Estimated by a model fitted to DFT

beta-gallia, substitutional calcium impurity at the gallium site paired with the gallium vacancy (CaGa–VGa)
functional: ML-estimated hybrid DFT (HSE06)
association energy for Ca(Ga)′ + V(Ga)′ → (Ca(Ga)–V(Ga))′′ (energy cost of separating the pair): 0.02 eV